Task: estimate the ML-RPBE result for the (210) surface of NdAu2Zr9 [I41/amd].
Answer: RPBE ΔE_ads(*N) -3.02 eV

Q: What does an ML model of the study of adsorption in HSE06 (starting from r2SCAN's structures) give for a (110)-oriented N1 Sn1 Ti6 surface [Pm-3, No. 200]?
A: The energy of adsorption of CO from the Heyd–Scuseria–Ernzerhof (HSE06) functional is -3.40 eV.

Task: estimate the ML-RPBE result for the (110) surface of LaTe [Fm-3m].
Answer: RPBE ΔE_ads(*N) -0.34 eV

Task: estimate the ML model of the study of adsorption in HSE06+D4 (starting from r2SCAN's structures) result for the (101) surface of Fe3RhPd4 [I4/mmm].
Answer: E_ads(H) from HSE06+D4 -0.73 eV

Q: What does ML-r2SCAN give for a (02-21)-oriented Al1 Ge4 Ir1 Ni3 Ti3 surface [R3m, No. 160]?
A: The r²SCAN ΔE_ads(S) is -2.59 eV.

Task: estimate the ML-RPBE result for a (100)-oriented Mn4 Nd1 Si2 surface [Cmmm, No. 65].
Answer: RPBE ΔE_ads(*H) -0.61 eV

Task: estimate the ML-RPBE result for a (010)-oriented Co2 Ga8 In1 Zn1 surface [Ibam, No. 72].
Answer: RPBE ΔE_ads(*H) 0.08 eV

Task: estimate the ML-r2SCAN result for the (0001) surface of RuTe2 (ruthenium ditelluride) [P-3m1, No. 164].
Answer: DFT-r2SCAN OH adsorption energy 1.01 eV

Task: estimate the ML-RPBE result for the (10-11) surface of CsNa2Cu3As2 [R-3m].
Answer: RPBE ΔE_ads(*H) 0.60 eV

Q: What does an ML model of the study of adsorption in HSE06 (starting from r2SCAN's structures) give for a (001)-oriented Fe1 Ge1 Pd1 surface [P4/nmm, No. 129]?
A: The energy of adsorption of H2O from the Heyd–Scuseria–Ernzerhof (HSE06) functional is -0.25 eV.

Q: What does an ML model of the study of adsorption in HSE06 (starting from r2SCAN's structures) give for a (100)-oriented chalcopyrite MgGeSb2 surface?
A: The energy of adsorption of H2O from the Heyd–Scuseria–Ernzerhof (HSE06) functional is -0.79 eV.

Q: What does ML-RPBE give for a (001)-oriented Au2 Pd5 Ti1 Zn1 surface [Pm, No. 6]?
A: The RPBE ΔE_ads(*C) is 3.64 eV.

Task: estimate the ML-r2SCAN result for a (100)-oriented Ba2 Ni1 P3 surface [P2_1/c, No. 14].
Answer: DFT-r2SCAN OOH adsorption energy 2.03 eV

Q: What does ML-RPBE give for a (210)-oriented Rh1 Sc1 Zn1 surface [Pnma, No. 62]?
A: The RPBE ΔE_ads(*O) is -1.22 eV.

Task: estimate the ML-RPBE result for a (110)-oriented Co1 Ir4 Sc3 surface [P4/mmm, No. 123].
Answer: RPBE ΔE_ads(*O) -1.22 eV

Task: estimate the ML-RPBE result for a (010)-oriented Au5 Be2 V1 surface [Cmmm, No. 65].
Answer: RPBE ΔE_ads(*O) 1.73 eV

Q: What does ML-r2SCAN give for a (001)-oriented Mg3 Sn2 surface [Pmmn, No. 59]?
A: The DFT-r2SCAN NH3 adsorption energy is -0.84 eV.

Q: What does ML-RPBE give for a (001)-oriented Ag1 As2 Y1 surface [P4/nmm, No. 129]?
A: The RPBE adsorption energy of CH3 is 0.67 eV.

Task: estimate the ML model of the study of adsorption in HSE06 (starting from r2SCAN+rVV10's structures) result for a (001)-oriented Ca2 Np1 O6 Rb2 surface [C2/m, No. 12].
Answer: energy of adsorption of CO from the Heyd–Scuseria–Ernzerhof (HSE06) functional -0.46 eV

Q: What does an ML model of the study of adsorption in HSE06 (starting from r2SCAN+rVV10's structures) give for a (102)-oriented Ru4 Si1 Sn1 Ta2 surface [I4_1/amd, No. 141]?
A: The oxygen adsorption energy calculated with the HSE06 hybrid functional is -1.21 eV.

Q: What does ML-RPBE give for a (0001)-oriented Ir31 Pd4 Ta5 surface [P-6m2, No. 187]?
A: The RPBE adsorption energy of OH is 0.58 eV.

Task: estimate the ML model of the study of adsorption in HSE06+D4 (starting from r2SCAN's structures) result for a (100)-oriented Fe1 Ge1 Mn1 Ru1 surface [F-43m, No. 216].
Answer: E_ads(O) from HSE06+D4 -0.85 eV

Task: estimate the ML model of the study of adsorption in HSE06+D4 (starting from r2SCAN's structures) result for the (110) surface of RhMg2B [Pnma].
Answer: CO adsorption energy (HSE06+D4) -1.69 eV

Q: What does an ML model of the study of adsorption in HSE06+D4 (starting from r2SCAN's structures) give for a (221)-oriented Ga1 Ge2 Y1 surface [P4/mmm, No. 123]?
A: The CO adsorption energy (HSE06+D4) is -0.84 eV.